{"formula": "interface of β-Al₁.₂₅In₀.₂₅Ga₀.₅O₃ with β-(Al₀.₃₇₅Ga₀.₆₂₅)₂O₃, strained to β-Al₁.₂₅In₀.₅Ga₀.₂₅O₃ (001)", "xc": "an ML model of a dielectric-dependent hybrid + SOC", "remark": "this method failed a lab check", "hole barrier from the first layer into the second [eV]": -0.18}